Estimates from a network trained on simulations (not simulated directly).

We ran ML-HSE06 on CsN5 (Cmcm) and found that its predicted Eg is 5.75 eV. When SrHgTi2N4 (Cmcm) (at 300 K) is calculated with ML-r2SCAN, the isotope-pure lattice thermal conductivity (LTC) is 2.74 W/mK. We ran ML-r²SCAN+rVV10 on amorphous germanium-antimony-selenium-sulfur (21 at.% Ge, 14 at.% Sb, 27 at.% Se and 38 at.% S) (remark: a learned potential made the glass) and found that its E is 16.4 GPa. When trigonal Zr₈C₇Sb₂(0001) (P3̄m1, No. 164) is calculated with ML-r2SCAN, the workfunction is 4.95 eV.